Machine-learning estimates for materials that may not exist (not calculations)

With ML-DFT-HSE06, we obtain for Hf3Sn7O20 (P2/m) an estimated Eg of 3.5 eV.
Calculations on La2MgH6 (Fm-3m) with ML-DFT-HSE06 yield an estimated Eg of 0.0 eV.
With ML-DFT-HSE06, we obtain for BaCd2Te3 (Pmn21, no. 31) an estimated Eg of 1.9 eV.
Calculations on Fe3In2O7 (Pnnm, no. 58) with ML-DFT-HSE06 yield an estimated Eg of 1.2 eV.